PdTe2 on H-terminated diamond(111) | ML-r2SCAN meta-GGA | interface energy -0.4 J/m²
orthorhombic PO2(101) surface (Pnma, No. 62), from the bulk band edges | ML-HSE06 hybrid DFT | ionization energy 9.2 eV